Learned estimates of DFT results for possibly hypothetical materials

CaLaAgTe₂S [Cmcm]
functional: ML-r2SCAN+rVV10
universal anisotropy index: 0.43